Values estimated by a neural network for known or invented materials (not simulated directly)

ML-r²SCAN gives RuTiSr2O6 [Fmm2] an E_ZPE of 59 meV atom⁻¹.
ML-r²SCAN gives SnNiSr [C2/m] an E_ZPE of 23 meV atom⁻¹.
ML-r²SCAN predicts that PdIrMg4B2 [P-6m2] has an E_ZPE of 52 meV atom⁻¹.
ML-r²SCAN+rVV10 predicts that ThAg2Te2Se [Cmc2_1] has an E_ZPE of 19 meV atom⁻¹.
ML-r²SCAN predicts that LiSr2CN2I3 [Fd-3m] has an E_ZPE of 53 meV atom⁻¹.
ML-r²SCAN gives ZrEuSi2O7 [C2] an E_ZPE of 83 meV atom⁻¹.
ML-r²SCAN+U predicts that HgMnF4 [P21/c] has an E_ZPE of 40 meV atom⁻¹.
ML-r²SCAN+rVV10 gives Ag3La4LiBa4Se4S8 [P2_1/c] an E_ZPE of 26 meV atom⁻¹.